Cs₂VCl₅F (space group I4mm) / ML-r2SCAN / hole mass: 13.4 mₑ